Rough figures, taken from calculations and perturbed at random.

Applied to Ti_Hf-N_O in monoclinic hafnia (remark: the host may rearrange around N_O–Ti_Hf(+5)), approximate hybrid DFT (HSE06) gives the metastable transition level ε(+5/+4) measured from the VBM as 0.95 eV.
Entry for F on O's site next to a vacancy of Hf in HfZrO4 (Pc, an ordered alloy) (remark: the host may rearrange around F_O–v_Hf(0); F_O–v_Hf can rearrange into a lower defect; the host may rearrange around v_Hf(-1); v_Hf can rearrange into a lower defect): approximate hybrid DFT (HSE06) pair binding energy (positive if bound) for (F_O-v_Hf)^0 formed from F_O^+1 + v_Hf^-1 = about 0.68 eV.
The metastable transition level ε(+1/0) measured from the VBM for v_P-Zn_In in zinc-blende indium(III) phosphide, according to approximate hybrid DFT (HSE06), is 0.5 eV.
We report the approximate r²SCAN+rVV10 with HSE06 band edges conduction band discontinuity ΔEc (positive if higher in SrZn2As2) for hexagonal CdS(0001)A with a SrZn2As2(0001) overlayer as about 0.38 eV.
Turning to Ti on In's site next to Zn on In's site in bixbyite In2O3 (Ia-3), the approximate hybrid DFT (HSE06) pair binding energy (positive if bound) for neutral pair from neutral constituents amounts to about 2.05 eV.
Evaluating the ΦBp for I4/mmm WSi2(101) on I-42d CuAlSe2(101) (remark: this method failed a lab check: a barrier's change between two metals on one substrate) with approximate r²SCAN+rVV10 with HSE06 band edges gives 1.2 eV.
With the approximate hybrid DFT (HSE06) functional, the metastable transition level ε(-2/-3) measured down from the CBM for Y_Hf-Sn_Hf in monoclinic hafnia works out to about 1.15 eV.
Within the approximate hybrid DFT (HSE06) approximation, the transition level ε(+1/-1) measured down from the CBM for Sr on Hf's site next to interstitial H in HfZrO4 (Pc, an ordered alloy) (remark: the host may rearrange around Sr_Hf–H_i(+1)) takes the value about 4.04 eV.
Within approximate DFT (r2SCAN), the energy barrier for three-dimensional migration for interstitial Li (Li_i) diffusion in diamond-cubic germanium (q = +1) comes to 0.3 eV.
In this work, the segregation energy from bulk Si0.5Ge0.5 for magnesium substituted for germanium or silicon at the interface of Si0.5Ge0.5 grown on Si(110) (2D concentration of 1.19×10¹⁴ atoms per cm²) (remark: another sort of site lies lower; the alloy is an ordered stand-in) at the approximate hybrid DFT (HSE06) level is 0.04 eV.
Modelling Cl_i at the Si0.75Ge0.25/Si(110) heterointerface (2D concentration of 1.19×10¹⁴ atoms per cm²) (remark: the alloy is an ordered stand-in) with approximate DFT (r2SCAN), one finds that the segregation energy from bulk Si0.75Ge0.25 is about 0.0 eV.
The table lists the approximate HSE06 + spin-orbit coupling segregation energy E_seg from the bulk for substitutional As on Si site 1 of plane 2, with 4 Si nearest neighbors, in sample 4 of an amorphous Pt0.50Si0.50 contact to Si as about -1.04 eV.
In approximate DFT (r2SCAN), the transition level ε(0/-2) measured from the VBM associated with Ga on Zr's site next to La on Zr's site in monoclinic ZrO2 (P21/c) (remark: the host may rearrange around Ga_Zr–La_Zr(0)) is about 1.0 eV.
The approximate r²SCAN+rVV10 with HSE06 band edges prediction for the valence band discontinuity ΔEv (positive if higher in TlBr) of NdSF(001) with a TlBr(100) overlayer (remark: 4f levels left out) is about 1.4 eV.
Question: For N_O-Ca_Al in α-aluminum oxide, what is the pair binding energy (positive if bound) for neutral pair from neutral constituents in approximate hybrid DFT (HSE06)? Answer: 1.28 eV.
In approximate DFT (r2SCAN), the 3D migration energy Em (upper bound) associated with interstitial As (As_i) diffusion in zircon-type ZrSiO4 (q = -1) is about 1.21 eV.
